According to ML-DD-r²SCANH with spin-orbit coupling, C11H12N2O (P2_1) has a predicted band gap of 5.87 eV. According to ML-r2SCAN, the (10-10) surface of Y4PtZn2Al (R-3m) has an adsorption energy of H by r2SCAN of -0.89 eV. At the ML-r2SCAN level, a MgCu5P(001) slab (P4/mmm) shows an adsorption energy of O by r2SCAN of -0.22 eV. According to ML-r2SCAN, the Nb_C + C_Nb antisite pair in Nb4C5 (P4/mmm) (charge: 0) has an energy to exchange two nearby atoms of 7.94 eV.